Estimates, from a fitted model

ML-estimated volume modulus [GPa]:
P4/nmm BiTeNiO = 64
O13Os3Sr3Y2Zn = 143
BrOF3 = 10.7
Ir0.6Os0.4 = 375
La5MgSi2 = 44.6
P-31c Dy0.96Er0.04ScTeO6 = 154
CrSeBr = 19.3
Nd2Pd2O7 = 179
tungsten sesquioxide = 276
AlAsO2 = 119
Ag3As = 86
RbScInF7 = 40.6
CuRu3O5 = 212
Rb2Sr(CO3)2 = 38.8
NdPPt = 129
trititanium tetranitride = 252
Ca1.01Hf0.5Sn0.51Fe0.01Si0.98O5 = 135
I-42m Zn2SiTe4 = 36.0
CoH = 196
BaCaSi2O6 = 82
PtTe5 = 45.1
Co2W3N = 350
cobalt tribromide = 14.9
MnS2O5 = 30.3
NbCl3 = 23.3
Tm3Zn3CuSi2 = 90
Cd3Al2 = 61
LaNi4P12 = 135
SbCoO4 = 204
Si4B5 = 162
CrPdNi = 177
NdAl4Cu3O12 = 212